ML-DFT (r2SCAN) gives a neutral Ag vacancy in V2Ru3Ag in P4/mmm (Ag-rich) a formation energy E_f of 1.03 eV.